| Formula | Symmetry | Method | Poisson's ratio ν |
|---|---|---|---|
| La7Al13Ga6Ir3Rh3 | P-43m | ML-DFT (r2SCAN) | 0.279 |
| Cu<sub>2</sub>ZnGe | #225 | ML-DFT (r2SCAN) | 0.430 |
| C<sub>10</sub>H<sub>8</sub>CoN<sub>6</sub>O<sub>4</sub>Br<sub>2</sub> | #2 | ML-r2SCAN+rVV10 | 0.317 |
| TiAlY | Cmcm | ML-DFT (r2SCAN) | 0.250 |
| Mn<sub>2</sub>Al<sub>2</sub>O<sub>7</sub> | #227 | ML-r2SCAN+U | 0.250 |
| NbPt<sub>3</sub>Zn<sub>2</sub> | #123 | ML-DFT (r2SCAN) | 0.319 |
| CaHfAs<sub>2</sub> | #166 | ML-DFT (r2SCAN) | 0.220 |
| LiTmS<sub>2</sub> | #166 | ML-DFT (r2SCAN) | 0.238 |
| TaMoB | #189 | ML-DFT (r2SCAN) | 0.245 |
| Nb<sub>2</sub>InCoNi | #127 | ML-DFT (r2SCAN) | 0.300 |
| Sc6In4SiGeO8 | P-4m2 | ML-DFT (r2SCAN) | 0.313 |
| CaVO<sub>6</sub> | #225 | ML-DFT (r2SCAN) | 0.345 |
| YLuSi<sub>2</sub> | #63 | ML-DFT (r2SCAN) | 0.207 |
| AcLa<sub>2</sub>Tl<sub>3</sub>In<sub>2</sub>S<sub>9</sub> | #12 | ML-r2SCAN+rVV10 | 0.300 |
| Al14Ga2PtAu4 | P212121 | ML-DFT (r2SCAN) | 0.300 |
| Ca6In15Ag4 | Fdd2 | ML-DFT (r2SCAN) | 0.300 |
| SrLaSb | I4/mmm | ML-r2SCAN+rVV10 | 0.239 |
| MgIr<sub>3</sub>Ag<sub>2</sub> | #123 | ML-DFT (r2SCAN) | 0.322 |
| Co<sub>2</sub>MnAl | #123 | ML-DFT (r2SCAN) | 0.239 |
| CuTiCl6 | P-1 | ML-DFT (r2SCAN) | 0.242 |
| K<sub>4</sub>H<sub>10</sub>ClNO<sub>3</sub> | #4 | ML-r2SCAN+rVV10 | 0.299 |
| AgYP<sub>4</sub>O<sub>12</sub> | #15 | ML-DFT (r2SCAN) | 0.271 |
| Li<sub>4</sub>GaSbO<sub>6</sub> | #5 | ML-DFT (r2SCAN) | 0.232 |
| Y<sub>5</sub>V<sub>3</sub>Cr<sub>3</sub>In<sub>2</sub>Si<sub>4</sub> | #111 | ML-DFT (r2SCAN) | 0.225 |
| Li<sub>2</sub>CdSnSe<sub>2</sub>S<sub>2</sub> | #42 | ML-r2SCAN+rVV10 | 0.324 |
| YScAl | #63 | ML-DFT (r2SCAN) | 0.230 |
| Ga2Zn3Al2 | C2/m | ML-DFT (r2SCAN) | 0.390 |
| Au<sub>3</sub>Ni<sub>4</sub>Sn<sub>4</sub> | #217 | ML-DFT (r2SCAN) | 0.379 |
| BaYSn2O5 | P4/nmm | ML-r2SCAN+U | 0.285 |
| Zr<sub>3</sub>Ti<sub>4</sub> | #176 | ML-DFT (r2SCAN) | 0.334 |
| Sr2Ca2Mg | I4/mmm | ML-DFT (r2SCAN) | 0.280 |
| Sr<sub>2</sub>Zn<sub>3</sub>Ga<sub>2</sub>WO<sub>11</sub> | #225 | ML-DFT (r2SCAN) | 0.299 |